Task: estimate the ML-r2SCAN result for Ir and Ag on each other's sites in Ag2Ir3O9 (space group #197) (charge: 0).
Answer: energy to exchange two nearby atoms 2.69 eV

Q: What does ML-r2SCAN give for KRbScCr4GaO16 (space group #2)?
A: The bulk modulus is 28.8 GPa.

Q: What does ML-r²SCAN+rVV10 with HSE06 band edges give for I4/mcm Mo2B(211) on P-3m1 CaMg2Bi2(0001) (remark: this method failed a lab check)?
A: The electron barrier is 0.44 eV.

Task: estimate the ML-r2SCAN result for the NiAlF5(110) surface (space group #71).
Answer: surface energy 0.72 J/m²

Task: estimate the ML-r²SCAN+rVV10 with HSE06 band edges result for the Cr (110)/MgWO4 (−111) (wolframite structure) interface.
Answer: electron barrier 0.73 eV

Q: What does an ML model of a dielectric-dependent hybrid with spin–orbit coupling give for the β-Ga2O3/β-Ga0.75Al1.25O3 heterojunction, pseudomorphic on β-Al0.75In0.5Ga0.75O3(010) (remark: this method failed a lab check)?
A: The hole barrier from the first layer into the second is 0.09 eV.

Task: estimate the ML-r2SCAN result for LiZnBO3 (space group #2) (at 300 K).
Answer: isotopically pure lattice thermal conductivity 9.4 W/(m K)

Task: estimate the ML-r²SCAN+rVV10 with HSE06 band edges result for orthorhombic PtO2 (110) with a monoclinic MoO2 (010) overlayer (remark: this method failed a lab check).
Answer: electron barrier 0.77 eV

Q: What does ML-r2SCAN give for K2Na4Be2O5 (space group #12)?
A: The mean electron mass is 0.47 electron masses.

Q: What does ML-r2SCAN give for Ba2Cr2Ti4O13 (space group #12) (remark: without LO-TO splitting)?
A: The top optical phonon is 818 cm⁻¹.

Q: What does ML-r2SCAN give for the neutral Ge vacancy (V_Ge) in PbBi4Ge5O18 (space group #1) (Ge-rich)?
A: The defect formation energy is 7.67 eV.

Q: What does ML-r²SCAN+rVV10 with HSE06 band edges give for the Al (001)/LaInO3 (001) (orthorhombic perovskite structure) interface?
A: The electron barrier is 0.82 eV.

Task: estimate the ML-RPBE result for the cubic perovskite barium manganite(110) surface.
Answer: adsorption energy of Cl by RPBE -0.09 eV

Task: estimate the ML-r²SCAN+rVV10 result for InBCdO4 (11-20) (R3m) with a monoclinic ZnSiO3 (100) overlayer (remark: this method failed a lab check).
Answer: work of separation 1.60 J/m²

Task: estimate the ML-r²SCAN+rVV10 result for amorphous Sr0.47Hf0.41Nb0.12O1.59 (remark: a learned potential made the glass).
Answer: Young's modulus 81 GPa

Task: estimate the ML model of a learned potential result for amorphous Si0.12Sb0.05S0.83.
Answer: density 2.08 g/cm³

Task: estimate the ML-r2SCAN result for NbNiIn (space group F-43m).
Answer: electronic permittivity 28.6

Task: estimate the ML-r2SCAN result for Ba2Sc4Mn2As5S5 (space group #4).
Answer: electronic permittivity by r2SCAN 11.3

Q: What does ML-HSE06 give for SrHg3Ti4O12 (space group C2/m)?
A: The estimated band gap is 3.19 eV.

Task: estimate the ML-r²SCAN+U result for Hg3CoTi2O9 (space group #5).
Answer: mean electron mass 8.1 electron masses

Task: estimate the ML-r²SCAN+rVV10 with HSE06 band edges result for a Pm-for-Mg substitution (Pm_Mg) in Mg2Sn2As3P (space group #5) (in the growth that favours it most) (remark: further charges may be stable).
Answer: formation energy with Fermi level in mid gap 1.79 eV

Q: What does ML-HSE06 give for ordered ScAs0.5P0.5 (space group #115) (remark: without LO-TO splitting)?
A: The top optical phonon is 316 cm⁻¹.

Task: estimate the ML-r²SCAN+rVV10 result for hexagonal Pt2B (0001) with a fcc Al (110) overlayer (remark: this method failed a lab check).
Answer: work of separation 3.99 J/m²

Q: What does ML-r²SCAN+rVV10 with HSE06 band edges give for a Be-for-B substitution (Be_B) in boron thiophosphate (space group #23) (remark: further charges may be stable)?
A: The transition level above valence band (0/-1) is 0.92 eV.

Task: estimate the ML-r2SCAN result for the As3N5(20-1) surface (space group #15) (from the bulk band edges).
Answer: ionization potential 5.92 eV

Task: estimate the ML-r²SCAN+rVV10 result for C6H20F2Si2O2 (space group #2).
Answer: energy of formation -0.62 eV per atom

Task: estimate the ML-HSE06, on the structure from r²SCAN+D4 result for PdS2 (space group R-3m).
Answer: electronic permittivity in HSE06 14.4

Q: What does ML-r2SCAN give for the CsK3Li12Ge4O16(001) surface (space group #59)?
A: The ionization potential is 4.08 eV.

Task: estimate the ML-r2SCAN result for AgGa(SeO3)2 (space group #62).
Answer: energy of formation -1.05 eV per atom

Q: What does ML-HSE06+D3 give for a neutral S vacancy in SnZnS3 (space group P21/c) (S-rich)?
A: The defect formation energy is 1.11 eV.

Q: What does ML-r2SCAN give for the Ba9Ti4WS7O41(001) surface (space group #3)?
A: The surface energy is 0.51 J/m².

Task: estimate the ML-r2SCAN result for the Ni4HPd3Au3(010) surface (space group #8).
Answer: work function 4.88 eV